Rb3Ra8LiRe4O24 (I-4); ML-r²SCAN; mean electron effective mass 1.7 electron masses
trigonal Ba₃Ga₃NbSi₂O₁₄ (P321), at 300 K; ML-r²SCAN+U; isotopically pure lattice thermal conductivity 2.8 W/(m K)
orthorhombic MgCd₂Se₂S (Imm2), Vac_S⁰ center, S-rich; ML-r²SCAN+rVV10; formation energy 3.4 eV
hexagonal K₄(S₂)(CO₃) (P-6m2); ML-r²SCAN; mean lattice thermal conductivity with one isotope of each element at 300 K by the Boltzmann equation in r2SCAN 0.9 W/(m K)
SrHfO₃/Ba₀.₅Pb₀.₅TiO₃ interface on NdGaO₃(001); an ML model of a dielectric-dependent hybrid + SOC (remark: this method failed a lab check); hole barrier from the first layer into the second -1.5 eV
BaZrO3 (Pm-3m), (210) surface; ML-r²SCAN; surface energy 1.4 J/m²
Fm-3m Au(100) on I-4 ZnIn2Se4(100); ML-r²SCAN+rVV10 (remark: this method failed a lab check); work of separation 1.0 J/m²
bcc Nb, isolated Rh solute atom; ML-r²SCAN; heat of solution from its element -1.4 eV
Ti5ZnAl2 (I4/mmm); ML-r²SCAN; bulk modulus 113 GPa
TiN (001)/LaScO₃ (100); ML-r²SCAN+rVV10 with HSE06 band edges; electron barrier 1.6 eV
In0.6875Al0.3125As0.75Sb0.25/In0.125Al0.125Ga0.75Sb on ZnTe(001); ML-HSE06 + SOC (remark: this method failed a lab check); hole barrier from the first layer into the second -0.6 eV
monoclinic Ga₄Cu₂Ge₃O₁₄ (Pm); ML-r²SCAN+rVV10; static dielectric constant 9